Values estimated by a neural network for known or invented materials (not first-principles results):

When SrNa4TeO6 (C2) (temperature: 300) is calculated with ML-r²SCAN, the direction-averaged phonon thermal conductivity of the isotopically pure crystal at 300 K from the Boltzmann transport equation with r2SCAN is 2.65 W/m·K.
When bilayer Ni(OH)2 is calculated with ML-r2SCAN+rVV10 (remark: this method failed a lab check), the energy per unit area required to separate the layers is 0.643 J m⁻².
When Ge11Si6S83 glass is calculated with ML-r2SCAN+D3 (remark: a learned potential made the glass), the formation energy is -0.17 eV atom⁻¹.
When F-43m InP(100) on C2/c BiVO4(11-1) is calculated with ML-r2SCAN+rVV10 with HSE06 band edges, the valence band lineup (InP measured from BiVO4) is 1.94 eV.
When Ba2LuPuO6 (barium lutetium plutonium oxide) (Fm-3m) is calculated with ML-r²SCAN, the formation energy is -3.38 eV atom⁻¹.
When the (001) surface of TlCr4VS8 (Cm) is calculated with ML-r2SCAN+rVV10, the γ_surf is 0.45 J m⁻².
When SiTe2(0001) [P-3m1] on top of Ta3N5(001) [Cmcm] is calculated with ML-r2SCAN+rVV10 with HSE06 band edges (remark: this method failed a lab check), the n-SBH is 1.90 eV.
We ran ML-r²SCAN on Ba2La2GeHf3O12 (P2_1/m) and found that its direction-averaged phonon thermal conductivity of the isotopically pure crystal at 300 K from the Boltzmann transport equation with r2SCAN is 1.95 W/m·K.
When Hf3Pd/amorphous SiO2 is calculated with ML-r²SCAN (remark: a learned potential made the glass), the unrelaxed W_ad is 2.84 J m⁻².
When Au16Ga6Zr3Mg2Y3 (P-6m2) is calculated with ML-r²SCAN, the bulk resistivity at room temperature is 50 uOhm cm.
When LiF(100) [Fm-3m] with a ZrSiSe(001) [P4/nmm] overlayer is calculated with ML-r2SCAN+rVV10 (remark: this method failed a lab check), the work per unit area to separate the interface into two free surfaces is 0.27 J m⁻².
When intermetallic Ta6W5Fe (Immm) is calculated with ML-r²SCAN, the plasma frequency ω_p is 5.03 eV.